These calculated values have been blurred a little, so none is exact

Compound, Symmetry, Case, Method, Remark, Result
monoclinic zirconium(IV) oxide, -, gallium-strontium pair (GaZr–SrZr), approximate HSE06, the host may rearrange around Ga_Zr–Sr_Zr(-1); the host may rearrange around Sr_Zr(0), E_bind (energy released on pairing) for (Ga_{Zr}–Sr_{Zr})^{-1} formed from Ga_{Zr}^{-1} + Sr_{Zr}^{0} 1.19 eV
w-aluminium nitride, -, carbon-germanium pair (CN–GeAl), approximate HSE06, -, E_bind (energy released on pairing) for (C_{N}–Ge_{Al})^{-2} formed from C_{N}^{-1} + Ge_{Al}^{-1} 0.3 eV
alpha-quartz germanium(IV) oxide, P3121, aluminum-silicon pair (AlGe–SiGe), approximate HSE06, -, E_bind (energy released on pairing) for (Al_{Ge}–Si_{Ge})^{+1} formed from Al_{Ge}^{+1} + Si_{Ge}^{0} 0.33 eV
indium gallium zinc oxide, P2/m, "lithium-tin pair (LiZn–SnIn), alloy in an ordered configuration", approximate HSE06, -, E_bind (energy released on pairing) for neutral pair from neutral constituents 2.69 eV